Estimates, from a fitted model

# ML-estimated bandgap [electron volts]
Cs2SnPbI3Cl3 | 1.77
Li5Sn2BiTe2O14 | 3.36
Al0.2In0.8As | 0.84
Cs2YAgI6 | 3.31
monoclinic RbAuI4 (P21/c, #14) | 1.31
Cs2GeSe3 | 2.35
LuBiMo2O9 | 2.90
K11Pb2Cl3O15 | 3.90